Approximate values from a learned model for materials that may not exist (not calculations):

- amorphous Si35P19N7H39 (at.%, mass density 2.413 g cm⁻³): ML-r2SCAN+rVV10 (remark: a learned potential made the glass) ΔE_f 0.0 eV/atom
- amorphous Y58Hf42 oxide: ML-r2SCAN+rVV10 (remark: a learned potential made the glass) ΔE_f -3.8 eV/atom
- amorphous La53Al24Te23 oxide: ML-r2SCAN+rVV10 (remark: a learned potential made the glass) ΔE_f -3.0 eV/atom
- amorphous Ti42H58 (at.%, mass density 2.694 g cm⁻³): ML-r2SCAN+rVV10 (remark: a learned potential made the glass) ΔE_f -0.1 eV/atom
- amorphous (SiO2)0.773(B2O3)0.135(Al2O3)0.092: ML-r2SCAN+rVV10 (remark: a learned potential made the glass) ΔE_f -2.9 eV/atom
- amorphous Sr81Si13Zr6 oxynitride with 34% N: ML-r2SCAN+rVV10 (remark: a learned potential made the glass) ΔE_f -2.3 eV/atom
- amorphous Sc74Ta26 oxide: ML-r2SCAN+rVV10 (remark: a learned potential made the glass) ΔE_f -3.6 eV/atom
- amorphous (Ta2O5)0.379(GeO2)0.414(TiO2)0.11(HfO2)0.097: ML-r2SCAN+rVV10 (remark: a learned potential made the glass) ΔE_f -2.7 eV/atom
- amorphous Si0.77Al0.23O1.54N0.23: ML-r2SCAN+rVV10 (remark: a learned potential made the glass) ΔE_f -2.7 eV/atom
- amorphous (TeO2)0.53(ZnO)0.27(TiO2)0.2: ML-r2SCAN+rVV10 (remark: a learned potential made the glass) ΔE_f -1.7 eV/atom
- amorphous (HfO2)0.38(SiO2)0.33(ZrO2)0.29: ML-r2SCAN+rVV10 (remark: a learned potential made the glass) ΔE_f -3.4 eV/atom
- amorphous (TiO2)0.734(Sc2O3)0.139(La2O3)0.127: ML-r2SCAN+rVV10 (remark: a learned potential made the glass) ΔE_f -3.6 eV/atom